Estimates, from a fitted model

For each compound: ML-estimated C_44 [GPa]; ML-estimated bulk modulus [GPa]; ML-estimated shear modulus [GPa]; ML-estimated thermal conductivity [W m⁻¹ K⁻¹]; ML-estimated average volume per atom [Å³]
Rb2HgBr0.22Cl3.78 2.54, 14.4, 4.9, 0.54, 32.7
HfTaTi 29.0, 117, 33, 15.9, 19.43
Au0.9Bi0.1 28.1, 137, 23, 49.3, 17.97
CeCl6Rb2 6.8, 14.4, 7.0, 1.02, 30.8
Ni0.9Mg0.1O (space group Fm-3m, No. 225) 103, 190, 90, 13.8, 9.19
cobalt sesquioxide 132, 236, 110, 17.2, 8.95
Bi0.93Sb0.07 14.6, 34.6, 13, 7.8, 34.7
Mn0.8Ag0.2F2 26.7, 80, 29, 2.41, 12.89
AuCeIn5 31.8, 68, 30, 26.8, 24.5
AgBr9Cs2H3In 4.54, 10.3, 4.4, 0.331, 30.1
CoINi 14.3, 40.8, 20, 12.1, 19.69
BSi 106, 152, 130, 37.0, 11.55
Fe2.35Cr0.5O4 75, 195, 70, 7.1, 10.21
Ni0.0184Pt0.0736Fe2.902O4 73, 189, 62, 7.0, 10.26
Sr2TeO4 26.7, 52, 27, 1.58, 17.48
Br3Dy2Lu3O7Rb2 24.3, 59, 33, 2.08, 19.26
C3Cl13K 3.97, 7.9, 4.0, 1.09, 26.2
AuSc2Zn 54, 99, 44, 25.6, 19.00
Mg0.96Mn0.04O2H2 22.3, 41.3, 37, 12.9, 8.18
C6Cu23 (space group Fm-3m, No. 225) 49.9, 141, 54, 26.2, 11.31
BiGaTe5Tl2 13.8, 24.9, 13, 0.403, 33.2
BiPSe4 (space group I41/amd, No. 141) 13.9, 28.9, 13, 1.03, 27.0
Cl2Xe 3.69, 7.7, 4.4, 1.47, 34.6
Ba2Ti6OsN4O10 69, 143, 71, 2.18, 12.57